Compound & Symmetry & System & Functional & Remark & Result \\
\hline
Sc4YLa3O12 & Pm & scandium vacancy (VSc), in the growth that favours it most & ML-r2SCAN with HSE06 band edges & further charges may be stable & formation energy ΔEf with the Fermi level at the center of the bandgap 0.35 eV \\
bilayer MnAgTe4 & - & - & ML-r2SCAN+rVV10 & this method failed a lab check & separation energy per unit area 0.457 J/m^2 \\
Pm-3m NbIr3 (110)/Cc Cu2GeSe3 (010) junction & - & - & ML-r2SCAN+rVV10 & this method failed a lab check & work of separation per unit area 3.14 J/m^2 \\
ScRh3/β-Ga2O3 (001) metal-semiconductor junction & - & - & ML-r2SCAN meta-GGA & - & interfacial energy γ -0.35 J/m^2 \\
Ta2S5 & P21/m & - & ML-r2SCAN+rVV10 & - & estimated E_gap 0.00 eV \\
Mo (110)/1L ZrS2 contact & - & - & ML-r2SCAN+rVV10 & - & unrelaxed separation energy per unit area 2.50 J/m^2 \\
melt-quenched amorphous Mg0.7In0.25Zn0.05O1.12 & - & - & ML-r2SCAN+rVV10 & a learned potential made the glass & density ρ 4.36 g/cm^3 \\
β-AlxIn1−xGaO3 (x = 0.75)/β-Al0.5In0.25Ga1.25O3 heterojunction on a (001) β-Al0.75Ga1.25O3 substrate & - & - & an ML model of a dielectric-dependent hybrid + SOC & this method failed a lab check & conduction band offset (second layer relative to the first layer) -0.25 eV \\
R-3c Ga2O3 (0001) grown on Pnma SrCaSn (001) & - & - & ML-r2SCAN+rVV10 with HSE06 band edges & - & valence band offset (film relative to the substrate) -4.50 eV \\
NbSc & Pm-3m & (210)-oriented surface & ML-r2SCAN meta-GGA & - & work function φ 3.38 eV \\
Ga5In4 & I4/mmm & - & ML-r2SCAN meta-GGA & - & free-carrier plasma frequency 9.15 eV \\
AuPd6Nb2 & Immm & - & ML-r2SCAN meta-GGA & - & free-carrier plasma frequency 3.63 eV \\